Estimated by a model fitted to DFT

{"formula": "CuAu3 (100)/CaMg2Sb2 (0001)", "xc": "ML-estimated r²SCAN+rVV10", "remark": "this method failed a lab check: work of separation", "work of separation [J/m²]": 1.68}
{"formula": "cubic C (100)/ZrS2 (0001)", "xc": "ML-estimated r²SCAN+rVV10", "work of separation [J/m²]": 1.53}